ML-r2SCAN gives B$_2$BrCs$_6$O$_{10}$Tl (space group P3) a birefringence of 0.024.